A fitted model's guesses for possibly hypothetical materials:

We ran ML-r²SCAN with spin–orbit coupling on tetragonal TlReO<sub>4</sub> and found that its VB spin-splitting coefficient α is 0.0000 eV Å.

When C6H8N2NiO4S (Cmcm) is calculated with ML-r²SCAN with spin–orbit coupling, the VB spin-splitting coefficient α is 0.0000 eV Å.

When TaAlSbC<sub>2</sub>O<sub>8</sub> (P2, monoclinic) is calculated with ML-r²SCAN with spin–orbit coupling, the VB spin-splitting coefficient α is 0.0939 eV Å.

When Ba2CuO2N (R-3m) is calculated with ML-r²SCAN with spin–orbit coupling, the VB spin-splitting coefficient α is 0.0000 eV Å.